Output of a DFT surrogate for materials that may not exist (not calculations):

SrRh₃Al₉ in R32, #155 | ML-r2SCAN meta-GGA | solar-weighted absorptance of an optically thick sample 47 %
BTeS in P3m1, #156 | ML-r²SCAN+rVV10 | solar-weighted absorptance of an optically thick sample 58 %
CuIn₂Te₄ in C2/m, #12 | ML-r²SCAN+rVV10 | solar-weighted absorptance of an optically thick sample 61 %
La₆Cu₁₅Ge₂Pt₁₆ in P4/mmm, #123 | ML-r2SCAN meta-GGA | solar-weighted absorptance of an optically thick sample 40 %
Zr₆TeRhAu₂ in P4/mmm, #123 | ML-r2SCAN meta-GGA | solar-weighted absorptance of an optically thick sample 41 %
BiInSb₂Te₄ in I-4m2, #119 | ML-r²SCAN+rVV10 | solar-weighted absorptance of an optically thick sample 30 %
Pd₆Nb₂Sb in C2/m, #12 | ML-r2SCAN meta-GGA | solar-weighted absorptance of an optically thick sample 42 %
B2 DyMg | ML-r2SCAN meta-GGA | solar-weighted absorptance of an optically thick sample 43 %
W₆Sb₂N in Fm-3m, #225 | ML-r2SCAN meta-GGA | solar-weighted absorptance of an optically thick sample 39 %
CaPdPt in Imma, #74 | ML-r2SCAN meta-GGA | solar-weighted absorptance of an optically thick sample 38 %
Ga₄Co₂Cu₂SnRh₈ in P3m1, #156 | ML-r2SCAN meta-GGA | solar-weighted absorptance of an optically thick sample 42 %
Hf₂AsBi in P6₃/mmc, #194 | ML-r2SCAN meta-GGA | solar-weighted absorptance of an optically thick sample 48 %
VCoIr in P6₃/mmc, #194 | ML-r2SCAN meta-GGA | solar-weighted absorptance of an optically thick sample 37 %
La₃Ti₉Al₂Fe₆O₁₆ in P6₃/mmc, #194 | ML-r2SCAN meta-GGA | solar-weighted absorptance of an optically thick sample 58 %
Zn₃PtRe₃Ge₂ in P-62m, #189 | ML-r2SCAN meta-GGA | solar-weighted absorptance of an optically thick sample 48 %
Y₂Ag₆Al in P-3m1, #164 | ML-r2SCAN meta-GGA | solar-weighted absorptance of an optically thick sample 28 %
Sr3Ca4Mg in P4/mmm | ML-r2SCAN meta-GGA | solar-weighted absorptance of an optically thick sample 28 %
HgSbTeSe in R-3m, #166 | ML-r2SCAN meta-GGA | solar-weighted absorptance of an optically thick sample 47 %
La6C2Sr3S in P-6m2 | ML-r2SCAN meta-GGA | solar-weighted absorptance of an optically thick sample 51 %
Ti₂PtC in R-3m, #166 | ML-r2SCAN meta-GGA | solar-weighted absorptance of an optically thick sample 44 %
ZnSbAs in P3m1 | ML-r²SCAN+rVV10 | solar-weighted absorptance of an optically thick sample 31 %
YMg₄Pt₂ in Cmmm, #65 | ML-r2SCAN meta-GGA | solar-weighted absorptance of an optically thick sample 29 %
Sc₃ZnAl₃Ge₂ in P-62m, #189 | ML-r2SCAN meta-GGA | solar-weighted absorptance of an optically thick sample 44 %
Ca3Pd8Zn in R3m | ML-r2SCAN meta-GGA | solar-weighted absorptance of an optically thick sample 38 %
NiCu₄Zn in F-43m, #216 | ML-r2SCAN meta-GGA | solar-weighted absorptance of an optically thick sample 28 %
Ca₅Au₄In in P4/mmm, #123 | ML-r2SCAN meta-GGA | solar-weighted absorptance of an optically thick sample 29 %
MgLiAl₂ in Cmcm, #63 | ML-r2SCAN meta-GGA | solar-weighted absorptance of an optically thick sample 26 %
Ca2CuZn in Amm2 | ML-r2SCAN meta-GGA | solar-weighted absorptance of an optically thick sample 27 %
AuCAs in Cmcm, #63 | ML-r2SCAN meta-GGA | solar-weighted absorptance of an optically thick sample 59 %
PdPtAgGa in Pmmm, #47 | ML-r2SCAN meta-GGA | solar-weighted absorptance of an optically thick sample 37 %
BaLaZn₃Cu in P-43m, #215 | ML-r2SCAN meta-GGA | solar-weighted absorptance of an optically thick sample 36 %
BaMgAu4Ga2 in R-3m | ML-r2SCAN meta-GGA | solar-weighted absorptance of an optically thick sample 30 %